Ga4As3Sb in Pmm2, As and Ga on each other's sites, charge: 0; ML-r²SCAN+rVV10; energy to exchange two nearby atoms 2.8 eV
orthorhombic AsN₄Ti₆ in Cmcm, no. 63, one arsenic and one nitrogen atom with their lattice sites swapped, charge: 0; ML-DFT-r2SCAN; energy to exchange two nearby atoms 4.1 eV